Estimated by a model fitted to DFT

Calculations on P6/mmm YSi2(10-11) on Fm-3m Pt(110) with surrogate r²SCAN+rVV10 yield an ideal work of separation of 4.56 J/m^2.
With surrogate r²SCAN+rVV10, we obtain for a tetragonal TiGa3 (001)/MAX-phase Ti2AlN (0001) stack an ideal work of separation of 4.5 J/m^2.
Calculations on a hexagonal WN (0001)/hexagonal CdSe (10-10) stack with surrogate r²SCAN+rVV10 (remark: this method failed a lab check: work of separation) yield an ideal work of separation of 1.98 J/m^2.
With surrogate r²SCAN+rVV10, we obtain for a hexagonal Pt2Ge (11-21)/trigonal GeO2 (10-10) stack (remark: this method failed a lab check: work of separation) an ideal work of separation of 2.16 J/m^2.
Calculations on In(101) on NbC(110) (rock salt structure) with surrogate r²SCAN+rVV10 (remark: this method has passed no lab check, and failed one on pairs that react) yield an ideal work of separation of 2.32 J/m^2.
Calculations on Pm-3m TiRe(110) on P63/mmc Ru(0001) with surrogate r²SCAN+rVV10 yield an ideal work of separation of 5.79 J/m^2.
With surrogate r²SCAN+rVV10, we obtain for a hexagonal InN (0001)A/rhombohedral CrI3 (0001) stack an ideal work of separation of 0.36 J/m^2.
With surrogate r²SCAN+rVV10, we obtain for a pyrite-type PdSb2 (110)/cubic NbC (100) stack an ideal work of separation of 1.45 J/m^2.
Calculations on I4/m Ga2Te5(100) on Cmcm AgCuS(100) with surrogate r²SCAN+rVV10 yield an ideal work of separation of 0.54 J/m^2.
With surrogate r²SCAN+rVV10, we obtain for a cubic YbHg (100)/β-Ta2N (11-2-1) stack an ideal work of separation of 2.31 J/m^2.
Calculations on Pt (001)/MoO2 (−101) (tugarinovite type) with surrogate r²SCAN+rVV10 (remark: this method has passed no lab check, and failed one on pairs that react) yield an ideal work of separation of 1.68 J/m^2.
Calculations on a hexagonal ScB2 (11-20)/tetragonal SnO2 (100) stack with surrogate r²SCAN+rVV10 (remark: this method failed a lab check: work of separation) yield an ideal work of separation of 3.42 J/m^2.
With surrogate r²SCAN+rVV10, we obtain for a rhombohedral LiRhO2 (10-14)/cubic RbMnF3 (100) stack an ideal work of separation of 1.75 J/m^2.
With surrogate r²SCAN+rVV10, we obtain for a trigonal Zr5Te6 (10-11)/defect chalcopyrite ZnIn2Te4 (100) stack (remark: this method failed a lab check: work of separation) an ideal work of separation of 0.76 J/m^2.
With surrogate r²SCAN+rVV10, we obtain for a L12 VIr3 (100)/orthorhombic K2PtS2 (011) stack (remark: this method failed a lab check: work of separation) an ideal work of separation of 1.33 J/m^2.
With surrogate r²SCAN+rVV10, we obtain for a cubic BaNbO3 (110)/rhombohedral Sr2NBr (0001) stack (remark: this method failed a lab check: work of separation) an ideal work of separation of 0.63 J/m^2.
Calculations on a hexagonal Zr5Ge3 (0001)/rhombohedral Ge4As2Te7 (0001) stack with surrogate r²SCAN+rVV10 (remark: this method failed a lab check: work of separation) yield an ideal work of separation of 2.53 J/m^2.
With surrogate r²SCAN+rVV10, we obtain for a cubic ZrRh3 (111)/α-Ta (110) stack an ideal work of separation of 5.23 J/m^2.
Calculations on a tetragonal CuAl2 (110)/CrB-type TaB (111) stack with surrogate r²SCAN+rVV10 yield an ideal work of separation of 3.48 J/m^2.
With surrogate r²SCAN+rVV10, we obtain for a β′-NbRu (110)/orthorhombic YGe (111) stack an ideal work of separation of 3.07 J/m^2.
Calculations on a D03 LaMg3 (111)/rhombohedral Ti2O3 (0001) stack with surrogate r²SCAN+rVV10 yield an ideal work of separation of 2.61 J/m^2.
With surrogate r²SCAN+rVV10, we obtain for a cubic ScAl3 (111)/delafossite PtCoO2 (0001) stack an ideal work of separation of 6.77 J/m^2.
With surrogate r²SCAN+rVV10, we obtain for Fm-3m TiN(100) on Pna21 CdP2(100) (remark: this method failed a lab check: work of separation) an ideal work of separation of 0.72 J/m^2.
With surrogate r²SCAN+rVV10, we obtain for an orthorhombic Ti3B4 (001)/hexagonal Si3N4 (11-20) stack (remark: this method failed a lab check: work of separation) an ideal work of separation of 3.06 J/m^2.